Estimated by a model fitted to DFT

crystal; space group; system; theory; result
ZnS; -; +4 state of Zr interstitial, zinc-blende; surrogate HSE06; long-range migration barrier 1.9 eV
Si; Fd-3m; interstitial vanadium diffusion, diamond-cubic, singly positive; ML-r2SCAN; migration barrier 1.19 eV
In2O3; Ia-3; H interstitial in the -1 charge state, bixbyite; ML-estimated r2SCAN; migration barrier 1.46 eV
cuprite Cu2O; -; P on interstitial sites in the -1 charge state; ML-estimated HSE06; migration enthalpy 1.01 eV